# Output of a DFT surrogate for known or invented materials (not simulated directly)

Formula; Space group; Case; Method; WF [eV]
Rh2IrCu (101); #123; -; ML-DFT-r2SCAN; 4.85
YPd6Cu; P4/mmm; (112) surface; ML-r²SCAN+rVV10; 4.53
TiMn2AgGe3; Pnma; (102) surface; ML-DFT-r2SCAN; 4.38
Hf3C (10-11); #164; -; ML-r²SCAN+rVV10; 3.70
W2Ir3Zn (101); #123; -; ML-DFT-r2SCAN; 4.78
HgPd5Ge (010); #22; -; ML-DFT-r2SCAN; 4.72
Hf4Ru; I4/m; (120) surface; ML-DFT-r2SCAN; 3.75
Pd2Au3In3 (103); #123; -; ML-r²SCAN+rVV10; 4.64
Hf5Ir3B; P63/mcm; (10-12) surface; ML-DFT-r2SCAN; 3.85
Mg5SiB2 (102); #140; -; ML-DFT-r2SCAN; 3.61
Ca2Al9Ge3Ir8 (213); #121; -; ML-DFT-r2SCAN; 4.19
Zn2Ni3Sc (10-11); #194; -; ML-DFT-r2SCAN; 3.97
Mg2Pt5Ge (210); #65; -; ML-DFT-r2SCAN; 4.74
RuPtAl2 (113); #123; -; ML-DFT-r2SCAN; 4.68
HfRhSi (210); #62; -; ML-DFT-r2SCAN; 4.40
Ti8Ag26Pd2Ru3 (10-12); #162; -; ML-DFT-r2SCAN; 4.33